These calculated values have been blurred a little, so none is exact

## 3C-SiC in F-43m, Al on Si's site next to B on C's site
approximate HSE results
pairing energy (EF at midgap, > 0 is attractive): -0.29 eV

## wurtzite gallium nitride, defect pair of C substituting for N and a vacant N site
approximate HSE results
pairing energy (C_N⁰ + Va_N²⁺ -> (C_N-Va_N)²⁺, > 0 is attractive): 1.33 eV

## monoclinic hafnium oxide, defect pair of Ba substituting for Hf and Zr substituting for Hf
approximate HSE results
pairing energy (Ba_Hf²⁻ + Zr_Hf⁰ -> (Ba_Hf-Zr_Hf)²⁻, > 0 is attractive): -0.05 eV

## alpha-quartz silica, defect pair of Ge substituting for Si and Cu at an interstitial site
approximate HSE results
pairing energy (Ge_Si⁰ + Cu_i⁺ -> (Ge_Si-Cu_i)⁺, > 0 is attractive): 0.11 eV